Formula, Symmetry, Case, Functional, Remark, Result
AgSbO3/SrTiO3 on PrScO3(001), -, -, an ML model of a dielectric-dependent hybrid+SOC, this method failed a lab check, CBM of SrTiO₃ relative to AgSbO₃ 2.0 eV
Cr₂Zn₂Ge, No. 164, -, ML-r²SCAN, -, bulk modulus 89 GPa
amorphous In₂₁Ge₂₃Se₅₆, -, -, ML-r2SCAN+rVV10, a learned potential made the glass, Young's modulus 31 GPa
Y8SiTe3O3, R-3m, "neutral Si vacancy, Si-rich", ML-r2SCAN+rVV10, -, formation energy 3.3 eV
BaTiF₆, No. 166, indium-for-titanium substitution (In_Ti), ML-HSE06, further charges may be stable, charge-state transition level (0/−1) referenced to the VBM 1.4 eV
TeS₂O₈, No. 2, temperature: 300, ML-r²SCAN, -, r2SCAN-BTE orientationally averaged lattice thermal conductivity at 300 K in the isotopically pure limit 1.3 W/mK
TaPt₂B, No. 2, -, ML-r²SCAN, -, estimated bandgap 0.0 eV
1L-PdS₂/IrO₂(110), -, -, ML-r2SCAN+rVV10 with HSE06 band edges, this method failed a lab check, Schottky barrier Φ_n 1.1 eV
1L-HfSe₂/ZrSiS, -, -, ML-r2SCAN+rVV10 with HSE06 band edges, this method failed a lab check, Schottky barrier Φ_n 0.3 eV
Cr₂MnFeN, No. 123, -, ML-r²SCAN, -, plasma frequency 3.7 eV
film of Hf₂Pd on AlN(101̄0), -, -, ML-r2SCAN with HSE06 band edges, this method failed a lab check, Schottky barrier Φ_n 2.5 eV
TiGa2, Cmmm, (151) surface, ML-r²SCAN, -, ΔE_ads(NH₃) at the r²SCAN level -1.0 eV
KMg₄P₃, No. 63, -, ML-r²SCAN, -, r2SCAN-BTE orientationally averaged lattice thermal conductivity at 300 K in the isotopically pure limit 2.5 W/mK
SiO₂(101̄0) [P3₂21] on top of TiSe(101̄0) [P6₃/mmc], -, -, ML-r2SCAN+rVV10, this method failed a lab check, ideal work of separation (W_sep) 2.2 J/m²
Li₂ZnGeTe₄, No. 121, -, "ML-r2SCAN+rVV10, quasi-harmonic to first order", -, direction-averaged linear expansion coefficient α_L(300 K) computed with the r2SCAN functional 11 10⁻⁶/K
La2Sc2Ga8FeIr2Ru, P-4m2, -, ML-r²SCAN, -, plasma frequency 2.5 eV
LiCaCuS₂, No. 156, missing lithium atom (v_Li), ML-r2SCAN with HSE06 band edges, further charges may be stable, charge-state transition level (0/−1) referenced to the VBM 0.2 eV
La₄Fe₃Co₁₆, No. 9, -, ML-r²SCAN, -, modulus of rigidity 33 GPa
CaBiCuS₃, No. 11, (101̄) surface, ML-r²SCAN, -, E_ad of H using r²SCAN 0.7 eV
BiGa₂AlS₆, No. 15, -, ML-HSE06, -, estimated bandgap 2.6 eV
amorphous Ge₂₆Te₆₁S₁₃, -, -, ML-r2SCAN+rVV10, a learned potential made the glass, energy of formation from the elements 0.0 eV per atom
GeTe(112̄0) [R3m]/RbH(100) [Fm3̄m] heterojunction, -, -, ML-r2SCAN+rVV10 with HSE06 band edges, -, VBM of GeTe relative to RbH 0.4 eV
"interface between IrTi and a-HfO₂, with 7 interfacial O atoms per nm²", -, -, ML-r²SCAN, a learned potential made the glass, work of adhesion W_ad for rigid separation 3.8 J/m²
"KTaₓSb₁₋ₓO₃ (x = 0.5)–AgTaO₃ heterointerface, strained to AgNbO₃ (001)", -, -, an ML model of a dielectric-dependent hybrid+SOC, this method failed a lab check, VBM of KTa₀.₅Sb₀.₅O₃ relative to AgTaO₃ -1.1 eV
Rb₆P₂TeSe₃O₄, No. 11, (011) surface, ML-r²SCAN, -, ionization potential (IP) 3.9 eV
HfSiO₄(100)–Cu₃Au(111) interface, -, -, ML-r2SCAN+rVV10 with HSE06 band edges, -, Schottky barrier Φ_n 2.8 eV
Mo₂Fe₃Al, No. 166, -, ML-r²SCAN, -, modulus of rigidity 107 GPa
interface between InTc and a-Al₂O₃, -, -, ML-r²SCAN, a learned potential made the glass; this method failed a lab check, effective workfunction Φ_eff 4.1 eV
La₃BeCrS₇, No. 173, -, ML-r²SCAN, -, bulk modulus 59 GPa
Sc₈Mo₃SO₂₄, No. 167, -, ML-r²SCAN, without LO-TO splitting, highest optical phonon frequency at Γ 939 1/cm
Ca₃Ti₂O₇, No. 36, sodium-for-calcium substitution (Na_Ca), "an ML model of the study of a defect (r2SCAN, against HSE06's band edges)", further charges may be stable, defect formation energy at mid-gap under the most favorable growth conditions 0.4 eV
face-centered cubic Au, -, dilute limit of Si doping, ML-r²SCAN, -, E_sol relative to the pure solute element 1.0 eV